Rough figures, taken from calculations and perturbed at random

4H-SiC (P63mc, #186), Mg_Si-Vac_Si complex by approximate DFT-HSE06 (remark: Mg_Si–v_Si(-3) can rearrange into a lower defect; Mg_Si–v_Si can rearrange into a lower defect; v_Si can rearrange into a lower defect) -> binding energy (positive if they attract) (Mg_Si(-2) + v_Si(-1) → Mg_Si–v_Si(-3)) -0.98 eV
wurtzite GaN (P63mc, #186), C_Ga-Vac_Ga complex by approximate DFT-HSE06 -> binding energy (positive if they attract) (Fermi level at the valence band's top) 0.82 eV
HfO2 (Pca21, #29), Vac_Hf-H_i complex by approximate DFT-HSE06 (remark: the host may rearrange around v_Hf–H_i(+2); a lower state of v_Hf–H_i(+2) may be missing; v_Hf(0) can rearrange into a lower defect; the host may rearrange around v_Hf(0); v_Hf can rearrange into a lower defect) -> binding energy (positive if they attract) (v_Hf(0) + H_i(+1) + h⁺ → v_Hf–H_i(+2)) 1.57 eV
zinc-blende GaAs (F-43m), Mg on Ga's site next to N on As's site by approximate DFT-HSE06 -> binding energy (positive if they attract) (between neutral defects) 0.71 eV
wurtzite AlN (P63mc, #186), O_N-H_i complex by approximate DFT-HSE06 -> binding energy (positive if they attract) (O_N(+1) + H_i(-1) → O_N–H_i(0)) 1.08 eV
cubic BN, Be_B-Be_B complex by approximate DFT-HSE06 (remark: a level of Be_B–Be_B(0) may be missing) -> binding energy (positive if they attract) (Fermi level at the valence band's top) 0.92 eV
diamond cubic Si, B_Si-O_i complex by approximate DFT-HSE06 -> binding energy (positive if they attract) (B_Si(-1) + O_i(0) → B_Si–O_i(-1)) 0.24 eV
alpha-Al2O3 (R-3c), Cl on O's site next to Ge on Al's site by approximate DFT-HSE06 -> binding energy (positive if they attract) (Cl_O(+1) + Ge_Al(-1) → Cl_O–Ge_Al(0)) 0.7 eV